{"compound": "Sn", "space_group": "I4_1/amd", "system": "molybdenum dissolved at low concentration", "method": "ML-r2SCAN", "heat of solution from its element [eV]": 2.18}
{"compound": "wurtz-stannite AgCd2GaS4(010) contacted by body-centered cubic Na(110), lattice match 3", "method": "ML-r²SCAN+rVV10 with HSE06 band edges", "remark": "this method failed a lab check", "electron barrier [eV]": 0.12}
{"compound": "Na4AlNH4", "space_group": "Imm2", "method": "ML-r2SCAN", "mean linear thermal expansion at 300 K [ppm/K]": 29.6}
{"compound": "AsP2Br6F8", "space_group": "Cmm2", "method": "ML-r²SCAN+rVV10", "mean electron mass [m_e]": 11.6}
{"compound": "EuSi2 contact on H-terminated diamond(110)", "method": "ML-r²SCAN with HSE06 band edges", "remark": "this method failed a lab check", "electron barrier [eV]": 4.01}
{"compound": "GeSe monolayer in contact with Ca2N", "method": "ML-r²SCAN+rVV10", "unrelaxed work of separation [J/m²]": 2.25}
{"compound": "a-Co89Hf11", "method": "ML-r2SCAN", "remark": "a learned potential made the glass", "formation energy [eV/atom]": 0.01}
{"compound": "cubic pyrochlore Ca2Ta2O7", "method": "ML-HSE06", "static permittivity": 60.2}
{"compound": "RbScHBP2O9", "space_group": "P-1", "system": "at T = 300 K", "method": "ML-r2SCAN", "isotopically pure lattice thermal conductivity [W/(m K)]": 2.11}
{"compound": "ordered Mg0.5Cd0.5O", "space_group": "R-3m", "method": "ML-HSE06 with spin-orbit coupling where it matters, over all directions", "mean electron mass [m_e]": 0.28}
{"compound": "LiBe2GaO4", "space_group": "I-42m", "system": "beryllium hopping between interstitial positions, ion charge: 2, path: the easiest", "method": "ML-r²SCAN on a learned potential's paths", "migration barrier [eV]": 1.03}
{"compound": "P-4m2 Ga2AsP(001) [zincblende (100)] on C2/m ZnV2O6(001)", "method": "ML-r²SCAN+rVV10", "remark": "this method failed a lab check", "work of separation [J/m²]": 0.80}
{"compound": "hexagonal WC(10-11)/rhombohedral Ti5Al2C3(0001)", "method": "ML-r²SCAN+rVV10", "remark": "this method failed a lab check", "work of separation [J/m²]": 4.92}
{"compound": "Zr(0001) bonded to TiO2(001) (brookite type)", "method": "ML-r²SCAN+rVV10", "remark": "this method failed a lab check", "work of separation [J/m²]": 3.06}
{"compound": "Fd-3m Ca2Ta2O7(100) on Pm-3m BaZrO3(110)", "method": "ML-r²SCAN+rVV10 with HSE06 band edges", "valence offset (film less substrate) [eV]": 1.30}
{"compound": "non-crystalline Ge24Sb14Se62", "method": "an ML model of a learned potential", "density [g/cm³]": 4.50}